Crystal; Space group; Theory; Work function φ [eV]
Sr8TiSi7Ni8 (010) surface; C2/m; ML-r²SCAN; 2.8